a KCl (100)/TiSi2 (001) [Cmcm] junction was studied in ML-r2SCAN+rVV10 (remark: this method failed a lab check), where its work of separation equals 0.34 J/m².
Within an ML model of a dielectric-dependent hybrid+SOC, NaSbO3/SrZr0.5Sn0.5O3 on Ba0.5Pb0.5SnO3(001) (remark: this method failed a lab check) is found to have a hole barrier from the first layer into the second of 0.20 eV.
Within ML-r2SCAN, Pr7SiGe8Pd9 (P-4m2) is found to have an energy of formation of -0.94 eV/atom.
non-crystalline 25.8Ta2O5–41.5HfO2–32.7ZrO2 (mol%) was studied in ML-r2SCAN+rVV10 (remark: a learned potential made the glass), where its formation energy equals -3.40 eV/atom.
A (01-12) slab of Cu3H2 (R-3c) was studied in ML-r2SCAN, where its surface energy equals 0.70 J/m2.
Rh8Ca3B6 (P42/mmc) was studied in ML-r2SCAN, where its bulk modulus equals 186 GPa.
AlZnAgO3 (P21) was studied in ML-r2SCAN, where its shear modulus equals 33.8 GPa.
C42H22N8O2 (C2) was studied in ML-r2SCAN+rVV10, where its mean lattice thermal conductivity with one isotope of each element at 300 K by the Boltzmann equation in r2SCAN equals 2.32 W/(m K).
ZnWO4 (110)/trigonal SiO2 (01-11) was studied in ML-r2SCAN+rVV10 with HSE06 band edges, where its valence offset (film less substrate) equals 0.18 eV.
Within ML-r2SCAN, a (001) slab of Pt9Ga12Al12La4 (Pm) is found to have a surface energy of 1.18 J/m2.
Within ML-r2SCAN+rVV10, HgBi2Te4 (R-3m) is found to have a shear modulus of 15.9 GPa.
Within ML-r2SCAN, LaTi3BiC3 (R-3m) is found to have a predicted band gap of 0.00 eV.
Within ML-r2SCAN, the ZrGa/ZnSe (001) interface is found to have an interface energy of -0.33 J/m².
Within ML-HSE06 on a learned potential's paths, Al_i migration in In7TlAl2As2P8 (Amm2) (ion charge: 3, path: the easiest) is found to have a migration barrier of 1.26 eV.
Within ML-r2SCAN, ScAlRuCu (F-43m) is found to have a predicted band gap of 0.00 eV.
Within ML-r2SCAN+rVV10 with HSE06 band edges, a Fe (110) contact to 1L-WSi2N4 (remark: this method failed a lab check) is found to have an electron barrier of 0.93 eV.
amorphous Si48Mg41Fe11 oxynitride with 27% N was studied in ML-r2SCAN (remark: a learned potential made the glass), where its static dielectric constant equals 8.7.
Lu8BiP4Pd6Se4 (P-3m1) was studied in ML-r2SCAN, where its plasma frequency equals 2.56 eV.
La9Al3Ir2Au3 (P63/mmc) was studied in ML-r2SCAN, where its phonon-limited resistivity at 300 K equals 244 μΩ cm.
BiBO3 (Imma) was studied in ML-PBE0 (remark: without LO-TO splitting), where its top optical phonon equals 1284 cm-1.
the V3B4 (001)/Na2O (110) interface was studied in ML-r2SCAN+rVV10 with HSE06 band edges (remark: this method failed a lab check), where its electron barrier equals 0.02 eV.
Within ML-r2SCAN, Ni2RhTi (P4/mmm) is found to have a shear modulus of 112 GPa.
The Ba–Co exchange defect in CoBaGe3 (I4mm) (charge: 0) was studied in ML-r2SCAN, where its energy to exchange two nearby atoms equals 4.74 eV.
Ga5SiAs6 (C2/m) was studied in ML-r2SCAN, where its predicted band gap equals 0.00 eV.
A (041) slab of TiZr5N2 (Cmcm) was studied in an ML model of the study of adsorption in HSE06 (starting from r2SCAN's structures), where its adsorption energy of OH by HSE06 equals -2.73 eV.
Within ML-HSE06, MnCoF6 (C2/c) is found to have an electronic permittivity of 2.87.
Within ML-r2SCAN, Au4Ge3 (I41/amd) is found to have a predicted band gap of 0.00 eV.
Within ML-r2SCAN+rVV10 with HSE06 band edges, the Pb (111)/spinel-structured MgGa2O4 (001) interface is found to have an electron barrier of 1.31 eV.
the TaB2 (0001)/MgTiO3 (0001) interface was studied in ML-r2SCAN+rVV10 with HSE06 band edges (remark: this method failed a lab check), where its electron barrier equals 0.55 eV.
the Hf2Pd/O-terminated diamond (110) interface was studied in ML-r2SCAN, where its interface energy equals -4.38 J/m².
NiRhLaGe2 (I-4m2) was studied in ML-r2SCAN, where its shear modulus equals 50 GPa.
Within ML-r2SCAN, Ni3ScB2 (Imma) is found to have a predicted band gap of 0.00 eV.